These calculated values have been blurred a little, so none is exact.

Turning to BiTeCl/WTe₂ bilayer (remark: unreliable, as it has next to no gap), the approximate r2SCAN+rVV10 with HSE06 band edges electron barrier from the lower sheet into the upper amounts to about -2.3 eV.
In the approximate r2SCAN+rVV10 with HSE06 band edges description of LaOBr/LaOCl bilayer, the electron barrier from the lower sheet into the upper is -0.40 eV.
Applied to LaOCl/CH bilayer, approximate r2SCAN+rVV10 with HSE06 band edges gives the electron barrier from the lower sheet into the upper as -1.5 eV.
What does approximate r2SCAN+rVV10 with HSE06 band edges give for the electron barrier from the lower sheet into the upper of Bi₂Te₃/GeH bilayer? about -2.17 eV.
This section concerns HfSeS/HfSSe bilayer, whose electron barrier from the lower sheet into the upper in approximate r2SCAN+rVV10 with HSE06 band edges is about 0.37 eV.
Within approximate r2SCAN+rVV10 with HSE06 band edges, the electron barrier from the lower sheet into the upper for BN on In2Se3-oct comes to about 4.6 eV.
